PmCu2Cd (space group Fm-3m)
functional: ML-r2SCAN meta-GGA
remark: 4f levels left out
estimated energy band gap: 0.0 eV

Y2Zr2Cu3 (space group #12), migration of the Cu vacancy, path: the easiest
functional: ML-r²SCAN on a learned potential's paths
activation energy for migration: 0.8 eV

CaPdIn4 (space group Cmcm), (111) surface
functional: ML-r²SCAN+rVV10
specific surface energy: 1.0 J/m2

YMgGa (space group #189), neutral V_Y, Y-rich
functional: ML-r2SCAN meta-GGA
formation enthalpy: 3.4 eV

cubic Nb3Te(100) contact to tetragonal AcOBr(001)
functional: ML-r²SCAN+rVV10 with HSE06 band edges
remark: this method failed a lab check
Schottky barrier height for electrons: 1.0 eV

Ba2ZrTiN4 (space group #99), neutral V_N, N-rich
functional: ML-r2SCAN meta-GGA
formation enthalpy: 3.0 eV

rhombohedral KTbS2(0001) with a tetragonal AcOCl(001) overlayer, lattice match 2
functional: ML-r²SCAN+rVV10 with HSE06 band edges
remark: 4f levels left out
valence band step from KTbS2 to AcOCl: -4.8 eV

CaBi2/AlN(0001) interface
functional: ML-r²SCAN with HSE06 band edges
remark: this method failed a lab check
Schottky barrier height for electrons: 2.2 eV

YSn3/diamond(110) interface
functional: ML-r²SCAN with HSE06 band edges
remark: this method failed a lab check
Schottky barrier height for electrons: 4.1 eV

Cd3P2 (space group #206), Ni_Cd
functional: ML-r²SCAN with HSE06 band edges
remark: further charges may be stable
charge-state transition level (0/+) referenced to the VBM: 0.3 eV

junction between BaHf0.75Ge0.25O3 and BaSnO3, pseudomorphic on LaAl0.5Y0.5O3(001)
functional: an ML model of a dielectric-dependent hybrid+SOC
remark: this method failed a lab check
valence band step from BaSnO3 to BaHf0.75Ge0.25O3: 0.3 eV

La3V on amorphous SiO2
functional: ML-r2SCAN meta-GGA
remark: a learned potential made the glass; this method failed a lab check
gate electrode EWF: 3.1 eV

Na6Lu3ThIn2As3Se15 (space group P-4), Se vacancy, in the growth that favours it most
functional: ML-r²SCAN with HSE06 band edges
remark: further charges may be stable
defect formation enthalpy with the Fermi energy at midgap: 1.6 eV

SrLa3V4O12 (space group Pm)
functional: ML-r2SCAN meta-GGA
remark: without LO-TO splitting
highest-frequency Γ mode without LO–TO splitting: 701 cm-1

Pr2NBrCl2 (space group #72)
functional: ML-r²SCAN+rVV10
hole mass: 2.5 m_0

Ba5Ta2Ti2O13 (space group #63)
functional: ML-r2SCAN meta-GGA
formation enthalpy: -3.3 eV atom⁻¹